Estimates for ideal, clean interfaces

We ran ML-r²SCAN+rVV10 on Fm-3m Ag(110) on P3121 BeF2(10-11) (remark: this method failed a lab check: work of separation) and found that its interfacial work of separation is 0.52 J m⁻².

We ran ML-r²SCAN+rVV10 on a calcium orthostannate (101)/rubidium oxide (110) junction and found that its interfacial work of separation is 1.17 J m⁻².

We ran ML-r²SCAN+rVV10 on a HoRh(110)/NdCuS2(001) junction (remark: this method failed a lab check: work of separation) and found that its interfacial work of separation is 1.83 J m⁻².

When P4/nmm CaHI(001) on I-42d CuInSe2(101) is calculated with ML-r²SCAN+rVV10, the interfacial work of separation is 0.17 J m⁻².

When R-3m YOF(01-12) on P63/mmc WS2(0001) is calculated with ML-r²SCAN+rVV10, the interfacial work of separation is 0.33 J m⁻².

We ran ML-r²SCAN+rVV10 on P4/mbm Hf3Ge2(100) on P42/mnm CrO2(100) and found that its interfacial work of separation is 3.78 J m⁻².

When an yttrium fluorosulfide (0001)/magnesium iodide (0001) junction is calculated with ML-r²SCAN+rVV10, the interfacial work of separation is 0.26 J m⁻².

We ran ML-r²SCAN+rVV10 on a tungsten carbide (10-10)/Nb2AlC(10-10) junction and found that its interfacial work of separation is 3.05 J m⁻².

We ran ML-r²SCAN+rVV10 on an AuZn(110)/hexagonal cadmium sulfide (10-10) junction (remark: this method failed a lab check: work of separation) and found that its interfacial work of separation is 0.92 J m⁻².

We ran ML-r²SCAN+rVV10 on an aluminum(110)/lanthanum bromide (10-10) junction (remark: this method failed a lab check: work of separation) and found that its interfacial work of separation is 0.29 J m⁻².

We ran ML-r²SCAN+rVV10 on a BaPd(010)/dinickel boride (110) junction and found that its interfacial work of separation is 1.73 J m⁻².

We ran ML-r²SCAN+rVV10 on an AlB2-type yttrium disilicide (10-10)/copper gallium telluride (110) junction (remark: this method failed a lab check: work of separation) and found that its interfacial work of separation is 0.82 J m⁻².

When P63/m Si3N4(10-10) on Cmcm DyCl3(010) is calculated with ML-r²SCAN+rVV10, the interfacial work of separation is 0.68 J m⁻².

When a Pd3Te2(110)/Pt2B(0001) junction is calculated with ML-r²SCAN+rVV10, the interfacial work of separation is 2.55 J m⁻².

When a pentamolybdenum trisilicide (110)/dysprosium(10-10) junction is calculated with ML-r²SCAN+rVV10, the interfacial work of separation is 3.35 J m⁻².

We ran ML-r²SCAN+rVV10 on a LaRu2(100)/silicon disulfide (110) junction (remark: this method failed a lab check: work of separation) and found that its interfacial work of separation is 1.6 J m⁻².

We ran ML-r²SCAN+rVV10 on a Cu3Al(001)/RbSmO2(10-14) junction (remark: this method failed a lab check: work of separation) and found that its interfacial work of separation is 0.99 J m⁻².

When a TbZn(111)/zirconium diboride (11-20) junction is calculated with ML-r²SCAN+rVV10, the interfacial work of separation is 3.19 J m⁻².

We ran ML-r²SCAN+rVV10 on Pm-3m HoTl(111) on R-3m RbLuS2(0001) (remark: this method failed a lab check: work of separation) and found that its interfacial work of separation is 0.34 J m⁻².

We ran ML-r²SCAN+rVV10 on a rhombohedral germanium telluride (11-20)/rubidium azide (112) junction and found that its interfacial work of separation is 0.38 J m⁻².

When a HoTl(110)/platinum silicide (101) junction is calculated with ML-r²SCAN+rVV10, the interfacial work of separation is 2.81 J m⁻².

When a copper zinc germanium sulfide (110)/zirconium triselenide (001) junction is calculated with ML-r²SCAN+rVV10, the interfacial work of separation is 0.3 J m⁻².

When a CoPt(100)/scandium monosulfide (100) junction is calculated with ML-r²SCAN+rVV10, the interfacial work of separation is 3.01 J m⁻².

We ran ML-r²SCAN+rVV10 on a vanadium phosphide (10-10)/Cu2MgSiSe4(010) junction (remark: this method failed a lab check: work of separation) and found that its interfacial work of separation is 0.93 J m⁻².

When Pm-3m Ti3AlC(100) on Fm-3m CoSi2(110) is calculated with ML-r²SCAN+rVV10, the interfacial work of separation is 3.38 J m⁻².

When C2/m NbSb2(20-1) on Pm-3m TmAu(110) is calculated with ML-r²SCAN+rVV10, the interfacial work of separation is 2.03 J m⁻².

When tungsten(110) in contact with anti-rutile-structured dititanium nitride (101) is calculated with ML-r²SCAN+rVV10 (remark: this method has passed no lab check, and failed one on pairs that react), the interfacial work of separation is 3.72 J m⁻².

When a NbPd3(112)/tantalum hemicarbide (01-11) junction is calculated with ML-r²SCAN+rVV10, the interfacial work of separation is 3.89 J m⁻².

When a niobium diarsenide (20-1)/nickel(II) sulfide (02-21) junction is calculated with ML-r²SCAN+rVV10, the interfacial work of separation is 1.32 J m⁻².

When a magnesium aluminate (100)/InGaAs2(100) [zincblende (110)] junction is calculated with ML-r²SCAN+rVV10, the interfacial work of separation is 1.17 J m⁻².

We ran ML-r²SCAN+rVV10 on P4/nmm ZrS(001) on P6/mmm ScB2(11-20) and found that its interfacial work of separation is 2.1 J m⁻².

We ran ML-r²SCAN+rVV10 on a zirconium tritelluride (001)/RbTmS2(10-14) junction (remark: this method failed a lab check: work of separation) and found that its interfacial work of separation is 0.37 J m⁻².